Learned estimates of DFT results for materials that may not exist

Crystal; Space group; System; Theory; Result
WZr2O7; P1; -; ML-r2SCAN+rVV10; formation energy from the elements -3.15 eV atom⁻¹
Ga3Y2CaO7; C2/m; at 300 kelvin; ML-DFT-r2SCAN; kL (no isotope scattering) 7.4 W m-1 K-1